Estimates, from a fitted model

# ML-estimated volume per atom V₀ [Å³ per atom]; ML-estimated Debye temperature [K]
AlSiAs$_3$, 20.4, 339
CsAs$_{0.96}$P$_{0.04}$Se$_2$, 34.5, 125
PInCo, 15.86, 351
Ta$_4$CrMo$_4$O$_4$, 13.12, 371
Ag2Ge2S5, 22.1, 208
VH$_5$C$_4$N$_2$OF$_2$, 10.22, 337
La3CuMo3O2, 18.93, 239
ordered Ba$_{0.5}$Ca$_{1.5}$LaSbO$_6$, 14.31, 447